Surrogate-model predictions for known or invented materials (not first-principles results):

Crystal & Symmetry & Case & Theory & Remark & Result \\
\hline
amorphous Hf0.7Sr0.3O1.7 on GaN & - & - & ML-r2SCAN with hybrid band edges & a learned potential made the glass; this method failed a lab check & CBO (Hf0.7Sr0.3O1.7 relative to GaN) 1.97 eV \\
amorphous Zr39Sr32Si20Hf9 oxynitride with 85% N & - & - & ML-r2SCAN+rVV10 & a learned potential made the glass & ΔEf -1.77 eV per atom \\
SmOGa5 & P4/mmm & (110) surface & ML-DFT-r2SCAN & - & work function Φ 3.88 eV \\
NiGeTeO6(0001) slab & P-31c & from the bulk band edges & ML-DFT-HSE06 & - & valence band maximum below the vacuum level 7.99 eV \\
Zn4HgPd3 & Cm & - & ML-DFT-r2SCAN & - & estimated bandgap energy 0.00 eV \\
AlPd(110) slab & P213 & - & ML-DFT-r2SCAN & - & work function Φ 4.61 eV \\
amorphous Ge37Si11Te26Se26 & - & - & ML-r2SCAN+D3 & a learned potential made the glass & formation energy E_f -0.05 eV per atom \\
monolayer ZrS2 on TiTe2 & - & - & ML-r2SCAN+rVV10 & - & unrelaxed work of adhesion 0.26 J/m2 \\
ordered Cs1.5K0.5ReAs3 & Cmc21 & - & ML-DFT-r2SCAN & - & shear modulus G 7.8 GPa \\
Ni2HfSi2(105) slab & I4/mmm & - & ML-DFT-r2SCAN & - & work function Φ 4.26 eV \\
lanthanum disilicate (La2Si2O7) & P21/c & (100) face, from the bulk band edges & ML-DFT-r2SCAN & - & valence band maximum below the vacuum level 5.44 eV \\
In0.5Al0.5As0.4375Sb0.5625/In0.625Al0.375As0.8125Sb0.1875 on InAs(001) & - & - & ML-HSE06 + spin-orbit coupling & this method failed a lab check & VBO (In0.5Al0.5As0.4375Sb0.5625 relative to In0.625Al0.375As0.8125Sb0.1875) 0.17 eV \\
NiSi(CO3)2 & R-3 & - & ML-DFT-r2SCAN & - & hole effective mass mp* 3.6 m_e \\
RhCaF6 & P312 & - & ML-DFT-r2SCAN & without LO-TO splitting & maximum zone-center phonon frequency (no LO-TO splitting) 617 cm^-1 \\
SnP2O6 & Cc & interstitial Ag & an ML model of the study of a defect (r2SCAN, against HSE06's band edges) & further charges may be stable & defect formation enthalpy at mid-gap EF under the growth conditions most favourable to the defect 1.59 eV \\
CoCaC & I4/mmm & - & ML-DFT-r2SCAN & - & ħω_p 2.42 eV \\
melt-quenched amorphous La40S60 & - & - & ML-r2SCAN+rVV10 & a learned potential made the glass & ΔEf -2.24 eV per atom \\
P42/ncm AuI(001) on I41/amd HfSiO4(100) & - & - & ML-r2SCAN+rVV10 with HSE06 band edges & - & VBO (AuI relative to HfSiO4) 3.82 eV \\
Ga3Be2NaF8 & P-3m1 & - & ML-DFT-HSE06 & - & estimated bandgap energy 4.56 eV \\
AlAs0.8125Sb0.1875/In0.375Ga0.625As0.8125Sb0.1875 grown on GaSb(001) & - & - & ML-HSE06 + spin-orbit coupling & this method failed a lab check & CBO (In0.375Ga0.625As0.8125Sb0.1875 relative to AlAs0.8125Sb0.1875) -0.68 eV \\
potassium tellurite (K2TeO3) & P321 & - & ML-r2SCAN+rVV10 & - & average electron effective mass 1.38 m_e \\
melt-quenched amorphous Al2O3-TiO2-SrO (molar ratio 29:58.1:12.9) & - & - & ML-DFT-r2SCAN & a learned potential made the glass & total dielectric constant (electronic + ionic) 16.0 \\
Cd2ZnGd8Ca2O17 & Cmc21 & - & ML-DFT-HSE06 & - & ε_inf 3.86 \\
SnGeTe2 & Pm & Tl on Sn's site & an ML model of the study of a defect (r2SCAN+rVV10, against HSE06's band edges) & further charges may be stable & defect formation enthalpy at mid-gap EF under the growth conditions most favourable to the defect -0.34 eV \\
a-Al71B12Na12Zr5 & - & - & ML-DFT-r2SCAN & a learned potential made the glass & ΔEf 0.03 eV per atom \\
Y2Te(110) slab & Pnma & - & ML-DFT-r2SCAN & - & work function Φ 3.23 eV \\
NiCo2Li2O5 & P3m1 & - & ML-DFT-HSE06 & - & estimated bandgap energy 3.37 eV \\
film of hexagonal Cd (0001) on InSe (0001) (P-6m2) & - & - & ML-r2SCAN+rVV10 with HSE06 band edges & this method failed a lab check & Ec − EF at the interface -0.35 eV \\
La2N & I41/amd & - & ML-DFT-r2SCAN & without LO-TO splitting & maximum zone-center phonon frequency (no LO-TO splitting) 349 cm^-1 \\
BaSnV2O8 & I-4m2 & - & ML-r2SCAN+U+rVV10 & - & shear modulus G 32.1 GPa \\
Zn3BeSe4 & P-4m2 & Zn-on-Be antisite, in the growth regime where the defect forms most readily & ML-r2SCAN+rVV10 with HSE06 band edges & further charges may be stable & formation energy with the Fermi level at midgap -0.05 eV \\
Al3ZnSiN5(120) slab & Cm & - & ML-DFT-r2SCAN & - & surface energy per unit area 2.29 J/m2 \\